SnNiAs in Pmn2_1 was studied in ML-r²SCAN, where its interband ε2 (1 eV) equals 23.
Within ML-r²SCAN, PtNi2Cr in P4/mmm is found to have an interband ε2 (1 eV) of 35.
Within ML-r²SCAN, Y3Te4Si2 in C2/m is found to have an interband ε2 (1 eV) of 5.5.
Within ML-r²SCAN, AlCuLa in P2_1/c is found to have an interband ε2 (1 eV) of 36.
SrAu12 in I4/mmm was studied in ML-r²SCAN, where its interband ε2 (1 eV) equals 40.
Within ML-r²SCAN, La5Mg5Ga5Sn2Ge5 in P63/mmc is found to have an interband ε2 (1 eV) of 26.
Within ML-r²SCAN, NdOsSi in P4/nmm is found to have an interband ε2 (1 eV) of 22.
PtIrSnNb in P-1 was studied in ML-r²SCAN, where its interband ε2 (1 eV) equals 32.
SrNi4N2 in R-3m was studied in ML-r²SCAN, where its interband ε2 (1 eV) equals 23.
HfNb2Rh3 in P4/mmm was studied in ML-r²SCAN, where its interband ε2 (1 eV) equals 31.
Within ML-r²SCAN, AlPt9Ti2 in P4/mmm is found to have an interband ε2 (1 eV) of 33.
CrNb36Si23 in Pmm2 was studied in ML-r²SCAN, where its interband ε2 (1 eV) equals 45.
Nb2Pd9Bi in P4/mmm was studied in ML-r²SCAN, where its interband ε2 (1 eV) equals 42.
Within ML-r²SCAN, Ni9Ge8Pd3 in P4/mbm is found to have an interband ε2 (1 eV) of 33.
PdZrCo2 in Fm-3m was studied in ML-r²SCAN, where its interband ε2 (1 eV) equals 25.
Within ML-r²SCAN, ZnMgEuN2 in Imm2 is found to have an interband ε2 (1 eV) of 5.3.